Estimates for ideal, clean interfaces

Compound  Theory  Remark  Work of separation W_sep [J m-2]
cubic ScAl₃(111)/hexagonal BN(0001) interface  ML-estimated r²SCAN+rVV10  this method failed a lab check: work of separation  0.34
cubic ScAl₃(110)/cubic Pd₃Sn(111) interface  ML-estimated r²SCAN+rVV10  -  2.9
P4/nmm AgLaOS(001) on Fm-3m BaO(100)  ML-estimated r²SCAN+rVV10  -  1.51
tetragonal HfH₂(112)/tetragonal LuVO₄(110) interface  ML-estimated r²SCAN+rVV10  this method failed a lab check: work of separation  2.02
tetragonal V₈N(100)/t-HfO₂(100) interface  ML-estimated r²SCAN+rVV10  this method failed a lab check: work of separation  2.42
cubic LaPd₃(111)/orthorhombic Pt₂Ge₃(100) interface  ML-estimated r²SCAN+rVV10  -  2.63
Pt₃Sn(111) in contact with MgF₂(100)  ML-estimated r²SCAN+rVV10  this method failed a lab check: a work of adhesion's change between two substrates  0.41
hexagonal AuSn(101̄0)/orthorhombic Zr₂Se(010) interface  ML-estimated r²SCAN+rVV10  -  2.16
half-Heusler YPtSb(110)/cubic BaSnO₃(110) interface  ML-estimated r²SCAN+rVV10  -  1.9
cubic BaF₂(111)/orthorhombic Rb₂Se₃(110) interface  ML-estimated r²SCAN+rVV10  -  0.29
orthorhombic Fe₃Al₂Si₄(010)/orthorhombic PtGe₂(110) interface  ML-estimated r²SCAN+rVV10  -  2.46
cubic ZrO₂(110)/chalcopyrite AgGaTe₂(110) interface  ML-estimated r²SCAN+rVV10  -  0.81
I-4 Ni3P(110) on Pm-3m RuAl(111)  ML-estimated r²SCAN+rVV10  -  3.87
hexagonal Ti(0001)/rhombohedral Fe₂O₃(0001) interface  ML-estimated r²SCAN+rVV10  this method failed a lab check: work of separation  3.84
tetragonal Cr₅B₃(112)/cubic HoTl(100) interface  ML-estimated r²SCAN+rVV10  -  3.94
face-centered cubic Th(100)/SiO₂(101) (P4₁2₁2) interface  ML-estimated r²SCAN+rVV10  this method failed a lab check: work of separation  2.68
half-Heusler NbFeSb(110)/NaCl-type KI(110) interface  ML-estimated r²SCAN+rVV10  -  0.68
MgCu2-type HfMo₂(100)/cubic TmMg(100) interface  ML-estimated r²SCAN+rVV10  -  4.05
bcc Cr(100)/hexagonal NbN(101̄0) interface  ML-estimated r²SCAN+rVV10  -  4.28
A15 W(110)/pyrochlore Gd₂Ti₂O₇(110) interface  ML-estimated r²SCAN+rVV10  this method failed a lab check: work of separation  1.99
Pm-3m YPd3(111) on Pm-3m SrHg(110)  ML-estimated r²SCAN+rVV10  -  2.02
hexagonal Ru(0001)/orthorhombic RuAs₂(010) interface  ML-estimated r²SCAN+rVV10  this method failed a lab check: work of separation  3.11
Al(111) on BaSO4(100) (baryte structure)  ML-estimated r²SCAN+rVV10  this method failed a lab check: a work of adhesion's change between two substrates  0.62
cubic RbBr(100)/normal spinel MgIn₂S₄(100) interface  ML-estimated r²SCAN+rVV10  -  0.21